| Formula | Symmetry | System | Functional | Remark | Result |
|---|---|---|---|---|---|
| Sr2GaV3O11 | P-1 | Cu substitutional on vanadium, at the chemical potential limit most favorable to the defect | ML-r2SCAN with HSE06 band edges | further charges may be stable | defect formation energy at mid-gap 3.25 eV |
| TaSe2–1L-α-In2Se3 (octahedral In down) interface | - | - | ML-r2SCAN+rVV10 | - | ideal work of separation (unrelaxed) 0.24 J m⁻² |
| Sr5Ag2O8 | Immm | - | ML-r2SCAN | - | predicted bandgap 1.16 eV |
| KAg2GaF6 | R-3 | - | ML-r2SCAN | - | average electron effective mass 0.55 m_0 |
| Ti4VBi2 | I4/mcm | (301) surface | ML-RPBE | - | DFT-RPBE adsorption energy E_ads of N -2.60 eV |
| TlHgGeSe3 | C2/m | - | ML-r2SCAN+rVV10 | - | average electron effective mass 0.34 m_0 |
| La3Zn4Sn2 | C2/m | - | ML-r2SCAN | - | ωp 2.45 eV |
| (100) W17Zn5 surface | P2/m | - | ML-PBEsol | - | work function 4.60 eV |
| RhBi | P4/nmm | neutral Bi-site vacancy, at the Bi-rich extreme | ML-r2SCAN | - | ΔEf 1.85 eV |
| Cs2RbKV2O7 | C2/m | - | ML-r2SCAN0 | - | static dielectric constant κ 7.6 |
| (22-1) KSb3S6 surface | C2/c | - | ML-r2SCAN | - | specific surface energy 0.19 J m⁻² |
| (001) calcium sulfate surface | P1 | - | ML-r2SCAN+U+rVV10 | - | ionization potential (IP) 7.81 eV |
| C6H16I4N2Pb | P21/c | - | ML-r2SCAN+rVV10 | - | formation energy from the elements -0.30 eV per atom |
| junction between CdSe and Hg0.625Cd0.375Te on CdSe0.1875Te0.8125(001) | - | - | ML-HSE06 with spin–orbit coupling | this method failed a lab check | conduction-band edge of the second layer above that of the first layer -0.15 eV |
| AgY2In2 | I4/mmm | (213) surface | ML-r2SCAN+rVV10 | - | work function 3.67 eV |
| tetragonal TeO2(101)/trigonal CaZn2As2(0001) | - | - | ML-r2SCAN+rVV10 | this method failed a lab check | W_sep 0.60 J m⁻² |
| TbSb3S6 | C2 | - | ML-r2SCAN+rVV10 | - | formation energy from the elements -0.81 eV per atom |
| F-43m GaAs(110) on I4/mmm Ba2HfS4(110) | - | - | ML-r2SCAN+rVV10 with HSE06 band edges | - | valence-band edge of the film above that of the substrate 1.52 eV |
| NdTm2Cr2B12Mo | Cmmm | (021) surface | ML-r2SCAN | - | work function 3.92 eV |
| Co(0001)–1L-GaS interface | - | - | ML-r2SCAN+rVV10 | - | ideal work of separation (unrelaxed) 0.85 J m⁻² |
| MgIn2SnAs4 | I-42m | Zr substitutional on In | ML-r2SCAN+rVV10 with HSE06 band edges | further charges may be stable | donor level (+/0) above Ev 0.90 eV |
| Cu2ZnGeSe4 | Pmn21 | - | ML-r2SCANh | without LO-TO splitting | maximum zone-center phonon frequency (no LO-TO splitting) 274 1/cm |
| a-Ta0.81Y0.19O1.406N0.603 | - | - | ML-r2SCAN+rVV10 | a learned potential made the glass | formation energy E_f -2.65 eV per atom |
| junction between Al0.25Ga0.75As and Ge on GaAs(001) | - | - | ML-HSE06 with spin–orbit coupling | this method failed a lab check | valence-band edge of the first layer above that of the second layer -0.73 eV |